{"formula": "intermetallic Ir6Nd5(013) surface", "sg": "#71", "xc": "ML-r²SCAN", "work function [eV]": 3.02}